Estimates from a network trained on simulations for known or invented materials (not first-principles results).

orthorhombic YTaF₈ in I2₁2₁2₁; ML-DFT-r2SCAN; bulk modulus 50 GPa
Ba3ZnNi2O9 in C2; ML-r2SCAN+U; average electron effective mass 5 m₀
a-Fe₅₈Pt₂₂Co₁₃Si₇; ML-DFT-r2SCAN (remark: a learned potential made the glass); ρ 10.5 g cm⁻³
SrF₂ (110) grown on In₂Si₂O₇ (010); ML-r2SCAN+rVV10 with HSE06 band edges; valence band step from In₂Si₂O₇ to SrF₂ -2.1 eV